These calculated values have been blurred a little, so none is exact.

For reference, the approximate PBE0 trap level Et − Ev (+/2+) for the (Y_Hf–Al_Hf) defect complex in HfO2 (hafnium(IV) oxide) (Pca21, orthorhombic) (remark: the host may rearrange around Al_Hf–Y_Hf(+2); the host may rearrange around Al_Hf–Y_Hf(+1)) is 0.63 eV.
For reference, the approximate HSE06 barrier to migration along the (1 0 0) plane for vacancy-assisted diffusion of substitutional F on O sites in monoclinic hafnium(IV) oxide (q = +1) is 3.1 eV.
For a system consisting of Co interstitial migration in θ-aluminum(III) oxide (q = 0, unpaired electrons: 1), the approximate r2SCAN Em along [0 1 0] is about 0.05 eV.
The approximate r²SCAN (VASP, relaxed, force limit: 0.01) value of the ΔΦBn for the As impurity occupying Si site 4 in layer 1 of an amorphous Ti0.50Si0.50 contact to Si (3 Ti and 3 Si neighbors, wide sample 1) is about 0.1 eV.
Estimated ΔΦBn for B_Si at the a-Ti0.50Si0.50/Si contact (plane 2, site 1, 4 Si neighbours, sample 14) (approximate HSE06 + SOC): about 0.16 eV.
Method: approximate r²SCAN with HSE06 band edges; property: p-SBH; structure: Si(111) covered by V3Si, with Se segregation (remark: this method failed its lab check); value: 0.7 eV.
Going by approximate r²SCAN (Ansatz, unrelaxed, spin orbit: False), the energy of segregation from the bulk for In substituting for Ge in plane 2 (site 3, 2 Ge and 2 Si neighbors) at the a-Ti0.50(Si,Ge)0.50/Si0.5Ge0.5 interface, sample 17 should be about -0.46 eV.
The value we adopt for the approximate r2SCAN Gibbs free energy of grain boundary segregation of the Nb impurity in Ta at T = 900 K is about -0.26 eV.
The approximate HSE06 data give the change in the band offsets of In0.5Ga0.5As relative to InP for Bi incorporated on As or P sites at the In0.5Ga0.5As/InP(001) heterojunction interface (1.43·10¹⁴ at./cm²) as about 0.0 eV.
As for TiSi2 on CdZnTe2(001) (remark: this method failed a lab check: a barrier's change between two contacts on one III–V crystal; this method failed a lab check: a barrier's change between two nitrides or other such compounds on Si or Ge), the n-SBH with approximate r²SCAN with HSE06 band edges comes out at about 0.49 eV.
The Gibbs free energy of grain boundary segregation that approximate r2SCAN assigns to the La impurity in Al at T = 400 K is about -1.73 eV.
Evaluating the impurity energy at the interface relative to the Ge interior for interstitial lithium at the interface of GaAs grown on (001)-oriented germanium (0.78·10¹⁴ at./cm²) with approximate r2SCAN gives about -0.1 eV.
If you need the p-SBH for P4/mmm TaRu(101) on I4/mmm Sr2TiO4(001) (remark: this method failed a lab check: a barrier's change between two metals on one substrate), approximate r²SCAN+rVV10 with HSE06 band edges gives about 3.00 eV.
The approximate r2SCAN functional places the Em along [0 0 1] for Ni interstitial migration in polar orthorhombic hafnium(IV) oxide (q = +2, unpaired electrons: 2) at 2.41 eV.
